formula; space group; functional; highest spin moment in any atom-centred sphere [μ_B]
Ba2CrUO6; P21/c; ML-r2SCAN+U; 2.47
Ac2Sc14Cu2Sn7O40; Aea2; ML-r2SCAN; 0.71
Rb4Gd12Se7S7N4; C2/m; ML-r2SCAN+rVV10; 6.99
Ti5Cr5Fe12Si2; Pm; ML-r2SCAN; 2.46
Cr4In16Ag3Au; Ima2; ML-r2SCAN; 3.46
RaFe4Sb2O12; P-4; ML-r2SCAN+U; 3.97
Sc2CuZn; P4/mmm; ML-r2SCAN; 0.25
Te6H14ClEuN10S7; P-1; ML-r2SCAN+rVV10; 6.28
SrRuF5; P21/c; ML-r2SCAN; 0.60
SrRuZnP; P4/nmm; ML-r2SCAN+rVV10; 0.15
CsMn2OS2; P4/mmm; ML-r2SCAN; 3.79
Cs2RuBr2F4; Fmmm; ML-r2SCAN; 1.16
Ca2MoF5; C2/c; ML-r2SCAN+U; 1.84
Y7ScAl2VGa; R32; ML-r2SCAN; 2.64
TiMo2P; Cmcm; ML-r2SCAN; 0.31
Ti3Mn3GaGe2; P-62m; ML-r2SCAN; 3.35
K2BaOs2O7; I4/mmm; ML-r2SCAN; 1.10
Sr3CrTa3N8; R-3m; ML-r2SCAN; 2.36
MgNiScS3; Cmcm; ML-r2SCAN; 0.82
Mn3Ga2Al2; C2/m; ML-r2SCAN; 3.30
BaMnP2; Cmce; ML-r2SCAN; 3.12
CoAg3; C2/m; ML-r2SCAN; 2.14
V12NiRh3; Pmmm; ML-r2SCAN; 0.46
CsVOCl3; Pbam; ML-r2SCAN+U; 0.70